ML-DFT-r2SCAN gives a neutral O vacancy in CsSrAsO3 (P213) (O-rich) a defect formation energy of 4.01 eV.

ML-HSE06 with spin–orbit coupling gives AlxGa1−xAs (x = 0.0625)/GaAs, (110) orientation, at the in-plane lattice constant of GaAs0.875P0.125 (remark: this method failed a lab check) a valence band discontinuity ΔEv (positive if higher in Al0.0625Ga0.9375As) of -0.03 eV.

ML-DFT-r2SCAN predicts that Sc5ZnPt4 (P4/mmm) has a shear modulus of 46.5 GPa.

ML-r2SCAN+rVV10 predicts that Gd3Bi5Te2S10 (P3) has an orientation-averaged linear expansion coefficient α(300 K) of 11.3 ppm/K.

ML-DFT-HSE06 predicts that Se on In's site in TlInSiSe (P2/m) (remark: further charges may be stable) has an E(-/0) - E_VBM of 0.29 eV.

ML-r2SCAN+rVV10 predicts that Y2Ge2Se5 (P-3m1) has a bulk modulus of 37.9 GPa.

ML-DFT-HSE06 gives the point defect Ti_Al in CuAu-ordered CuAlS2 (remark: further charges may be stable) an E(-/0) - E_VBM of 2.10 eV.

ML-PBEsol with spin–orbit coupling predicts that Ta7V12Bi4Mo (R3) has an electron-phonon resistivity at 300 K of 145 μΩ cm.

ML-r2SCAN+rVV10 predicts that a-Sn–In–Al–O (17.9 at.% Sn, 12 at.% In, 6.6 at.% Al and 63.6 at.% O) (remark: a learned potential made the glass) has an elastic modulus of 126 GPa.

ML-DFT-r2SCAN predicts that Cs4Ti8Bi5O17 (Cm) has a shear modulus of 20.5 GPa.

ML-r2SCAN+rVV10 with HSE06 band edges gives the point defect Vac_Tl in Tl2CuSbS4 (I-4) (remark: further charges may be stable) an E(-/0) - E_VBM of 0.05 eV.

ML-DFT-r2SCAN gives amorphous Si61Ta39 oxynitride with 10% N (remark: a learned potential made the glass) a form. energy of -2.70 eV per atom.

ML-HSE06 with spin–orbit coupling predicts that MgTe/MgSe1−xTex (x = 0.1875), (001) orientation, at the in-plane lattice constant of InP (remark: this method failed a lab check) has a conduction band discontinuity ΔEc (positive if higher in MgSe0.8125Te0.1875) of -0.33 eV.

ML-DFT-r2SCAN predicts that the (10-10) Cs2PrTl3O7 surface (P-31m) (remark: 4f levels left out) has an IP of 4.63 eV.

ML-DFT-r2SCAN predicts that Ag6Zn2Ni3 (R-3m) has an estimated energy gap of 0.00 eV.

ML-r2SCAN+rVV10 gives TiAl(101) on Ta2O5(111) (B-type pentoxide structure) (remark: this method failed a lab check) a work of separation W_sep of 1.83 J m⁻².

ML-DFT-r2SCAN predicts that a-Ge–Ti–W–Ta–O (17 at.% Ge, 10.3 at.% Ti, 2.6 at.% W, 2.2 at.% Ta and 67.9 at.% O) (remark: a learned potential made the glass) has an ε(0) of 10.1.

ML-r2SCAN with HSE06 band edges gives the NiSb/3C-SiC(110) contact (remark: this method failed a lab check) a Schottky barrier height for electrons of 0.66 eV.

ML-DFT-r2SCAN predicts that K2GeSe4 (P21/c) has an ε_elec from r2SCAN of 4.59.

ML-r2SCAN with HSE06 band edges predicts that the point defect H_O in Li2Ti6O13 (C2/m) (in the growth that favours it most) (remark: further charges may be stable) has a formation energy with the Fermi level at midgap of -0.21 eV.

ML-r2SCAN+D3 gives a-GeSiTe (atomic ratio Ge:Si:Te = 16:16:68) (remark: a learned potential made the glass) an estimated energy gap excluding band tails of 1.06 eV.

ML-r2SCAN+rVV10 gives Ba2Pd3AgGe4 (P-4m2) a Drude plasma energy ħΩ_p of 4.29 eV.

ML-DFT-r2SCAN predicts that ScTe (I41md) has an estimated energy gap of 0.00 eV.

ML-DFT-r2SCAN gives the (100) V2Ta surface (Fd-3m) a WF of 3.82 eV.